Surrogate-model predictions

Within ML-estimated HSE06, a complex of Ag on the Hf site and a Ba_Hf substitution in monoclinic HfO2 (remark: shallow levels aren't counted) is found to have a transition level above valence band (-2/-3) of 1.92 eV.